# A fitted model's guesses for possibly hypothetical materials (not calculations)

We ran ML-r²SCAN+rVV10 with HSE06 band edges on the P self-interstitial in Al<sub>2</sub>AsP (P-4m2) (remark: further charges may be stable) and found that its (-/0) CTL above the VBM is 1.22 eV.